Estimates, from a fitted model

# ML-estimated cell parameter a [angstroms]; ML-estimated elastic modulus E [gigapascals]; ML-estimated volume per atom [Å³]
Rb3Er2Br9 (space group R-3c) 9.60 20.5 35
ScSr0.98Ba0.02Ca0.05O2 (space group R-3m) 4.234 188 13.8
AlBiSeBr4 (space group I-4) 9.65 18.6 32
Na5SiTl3O19 (space group P6_3) 7.73 42.4 14.1
DyMgAsO (space group R-3m) 3.968 134 18.1
Ho5CoGe2 (space group P4/nnc) 8.86 100 24
RbMn0.98Ag0.02F3 (space group Pm-3m) 4.321 78 15.4
cubic MgZrF6 7.91 101 15.6